Machine-learning estimates, not calculations

With ML-HSE06, we obtain for the Vac<sub>O</sub>–Ca<sub>Ga</sub> complex in monoclinic Ga<sub>2</sub>O<sub>3</sub> a binding energy (positive if they attract) (Fermi level at the host's own trapped hole's level) of 0.6 eV.